ML-r2SCAN meta-GGA gives Ba₄Ga₃Zn (#164) an E_f of -0.36 eV/atom.

ML-r2SCAN meta-GGA predicts that Hf8InGa2Ru (R-3) has an E_f of -0.32 eV/atom.

ML-r2SCAN meta-GGA predicts that Al4Nb18O51 (C2/m) has an E_f of -2.94 eV/atom.

ML-r2SCAN meta-GGA predicts that Ge₆HfIn₄Mo₂Ni₄Sr₃ (#193) has an E_f of -0.40 eV/atom.